Learned estimates of DFT results for materials that may not exist

compound  symmetry  system  functional  remark  result
Cd (0001)/single-layer HfSe2 junction  -  -  ML-r²SCAN+rVV10 with HSE06 band edges  this method failed a lab check  n-type SBH 0.18 eV
tetragonal Ti2CuZn  P4/mmm  -  ML-r2SCAN  -  bare plasma frequency ωpl 4.32 eV
amorphous SiO2/HfO2 with an oxide layer of 75% Mo and 25% Ba  -  -  ML-r2SCAN  a learned potential made the glass; this method failed a lab check; the HfO2 is largely crystalline  threshold voltage shift ΔVth -0.675 V
cubic TlYSSe  F-43m  -  ML-r²SCAN+rVV10  -  shear modulus of elasticity 26.9 GPa
rhombohedral Mg3Fe2(SeO3)6  R-3c  -  ML-r²SCAN+U and HSE06  -  optical dielectric constant 3.54
Pt2AuZn4  R-3m  -  ML-r2SCAN  -  shear modulus of elasticity 28.1 GPa
Sc6Mn5  Immm  (001) surface  ML-r2SCAN  -  γ_surf 1.27 J/m²
hexagonal LiSrN  P-6m2  -  ML-r2SCAN  -  hole eff. mass 1.49 m_e
monoclinic K2ZnV2O7  C2/c  -  ML-r²SCAN+U  -  shear modulus of elasticity 17.3 GPa
(111) tetragonal MoNi14Si surface  P4/mmm  -  ML-r2SCAN  -  electron work function 4.85 eV
In0.375Al0.1875Ga0.4375As/In0.3125Ga0.6875As on InP(001)  -  -  ML-HSE06 + SOC  this method failed a lab check  band offset CBM(In0.3125Ga0.6875As) − CBM(In0.375Al0.1875Ga0.4375As) -0.21 eV
ZrSi (210)/Ag (001) interface  -  -  ML-r²SCAN+rVV10  this method failed a lab check  reversible work per unit area to separate the interface into two free surfaces 2.10 J/m²
monoclinic SrLaMnSbO6  P2_1  -  ML-r²SCAN+U  -  shear modulus of elasticity 63 GPa
monoclinic Bi4As4O11S  Pc  -  ML-r2SCAN  -  optical dielectric constant 5.35
WB (112)/Ni (001) interface  -  -  ML-r²SCAN+rVV10  this method failed a lab check  reversible work per unit area to separate the interface into two free surfaces 4.70 J/m²
(11-20) rhombohedral TlBe3GaO6 surface  R3m  -  ML-r2SCAN  -  ionization energy 6.51 eV
amorphous Hf62Ti27Si11 oxide  -  -  ML-r²SCAN with HSE06's shift  a learned potential made the glass; this method failed a lab check  predicted Tauc-plot optical bandgap 4.34 eV
tetragonal CuInTe2  I-42d  H interstitial defect  an ML model of the study of a defect (r²SCAN+rVV10, against HSE06's band edges)  further charges may be stable  ΔEf of the defect at midgap under optimal growth conditions for its formation 1.94 eV
Li2AsP  P21/c  temperature: 300  ML-r2SCAN  -  r2SCAN-BTE orientationally averaged lattice thermal conductivity at 300 K in the isotopically pure limit 2.11 W/m·K
triclinic Rb2TaAgS2O2  P-1  Y incorporated on the Ag sublattice, in the growth that favours it most  ML-r²SCAN with HSE06 band edges  further charges may be stable  energy of defect formation with the Fermi level at the gap centre 4.30 eV
beta-ZnC2O4  -  Cl incorporated on the O sublattice  ML-r²SCAN with HSE06 band edges  further charges may be stable  (1+/0) donor level above the valence band 3.20 eV
cubic TiFeRuSi  F-43m  Ga incorporated on the Si sublattice  ML-HSE06  further charges may be stable  (0/1-) acceptor level above the valence band 0.00 eV
InAs/In0.6875Al0.3125As0.25P0.75 on GaSb(001)  -  -  ML-HSE06 + SOC  this method failed a lab check  band offset VBM(InAs) − VBM(In0.6875Al0.3125As0.25P0.75) 0.19 eV
TaP (101)/InGaO3 (0001) stack  -  -  ML-r²SCAN+rVV10  this method failed a lab check  work per unit area to separate the interface into two free surfaces 2.14 J/m²